ML-r²SCAN with hybrid band edges predicts that 4H-SiC covered by a-Al0.6Mg0.4O0.95N0.24 (remark: a learned potential made the glass; this method failed a lab check) has a conduction band offset (barrier for electrons) of 0.3 eV.
ML-r²SCAN+rVV10 predicts that Th2CdZnP2N2 (P4/nmm) has an incompressibility of 94 GPa.